Neither calculated nor measured, every value below is a machine-learned model's estimate of what the named method would find. Some random noise has been added.

The binding energy (positive if they attract) (between neutral defects) that ML-predicted hybrid DFT (HSE06) assigns to interstitial Cr next to interstitial Hf in wurtzite GaN (P63mc) is about 1.8 eV.
With ML-predicted hybrid DFT (HSE06), the E_b (isolated defects minus complex) for neutral pair from neutral constituents for a Cu–Cr defect pair (Cu_i–Cr_i) in zinc-blende Si0.5Ge0.5 (atomically ordered alloy) is 0.5 eV.
ML-predicted hybrid DFT (HSE06) | a manganese–cobalt defect pair (Mn_Si–Coᵢ) in 4H-silicon carbide (P6₃mc) | binding energy (neutral pair from neutral constituents, energy cost of separating the pair) | 3.24 eV
Note on a complex of an interstitial Pd atom and Ba replacing Sc in C-type Sc2O3: Eb (neutral defects, isolated defects minus complex) with ML-predicted hybrid DFT (HSE06) is 4.8 eV.
For the solute segregation energy (energy with the dopant at its preferred interface site less that with it in the semiconductor) for an interface between Sb (arsenic type) and Si(111) containing the S interstitial (remark: an idealized interface), the ML-predicted DFT (r2SCAN) value is about -2.8 eV.
Within ML-predicted DFT (r2SCAN), the work of separation (relaxed, with the impurity staying on whichever surface gives the lower energy) for a layer of Re(0001) on a substrate of ZrO₂(1̄11) (baddeleyite type) with 5.3e14 atoms/cm² of B sandwiched between them (remark: not checked against measurements) comes to 1.2 J m⁻².
The value we adopt for the ML-predicted DFT (r2SCAN) segregation energy (energy change on moving the dopant from inside the semiconductor to its most stable interface site) of an interstitial Pd atom sitting between the a-Zr₀.₇La₀.₃O₁.₈₅ film and the Si(001) surface (remark: an idealized interface; a learned potential made the glass) is -0.57 eV.
